Properties predicted by machine learning for materials that may not exist (not calculations).

ML-hybrid DFT (HSE06) run on Ta2NbO7F(110) surface (space group No. 65), from the bulk band edges finished: ionization energy = 8.55 eV
ML-DFT (r2SCAN) run on ZnCu2B3SbO10(010) surface (space group No. 55), from the bulk band edges finished: ionization energy = 7.24 eV
ML-DFT (r2SCAN) run on Sr2Ca2Sb2Se (space group P63/mmc), (20-23) surface, from the bulk band edges finished: ionization energy = 3.21 eV
ML-hybrid DFT (HSE06) run on Ge2MnO4(001) surface (space group No. 139), from the bulk band edges finished: ionization energy = 5.55 eV
ML-hybrid DFT (HSE06) run on NiF2(100) surface (space group No. 14), from the bulk band edges finished: ionization energy = 9.07 eV
ML-hybrid DFT (HSE06) run on Y2ZnTiO6(10-1) surface (space group No. 14), from the bulk band edges finished: ionization energy = 7.11 eV
ML-DFT (r2SCAN) run on KPr2OsO6(101) surface (space group No. 1), from the bulk band edges (remark: 4f levels left out) finished: ionization energy = 3.19 eV
ML-DFT (r2SCAN) run on HfZnAsN(100) surface (space group No. 59), from the bulk band edges finished: ionization energy = 4.36 eV
ML-DFT (r2SCAN) run on BaPtCl6(10-10) surface (space group No. 166), from the bulk band edges finished: ionization energy = 7.58 eV
ML-hybrid DFT (HSE06) run on Sr2Ta6O15(TeO3)2(111) surface (space group No. 12), from the bulk band edges finished: ionization energy = 8.12 eV
ML-hybrid DFT (HSE06) run on Mg2VO3(PO4) (space group No. 8), (20-1) surface, from the bulk band edges finished: ionization energy = 9.38 eV
ML-DFT (r2SCAN) run on CsGaRhRuO6 (space group C2221), (110) surface, from the bulk band edges finished: ionization energy = 4.48 eV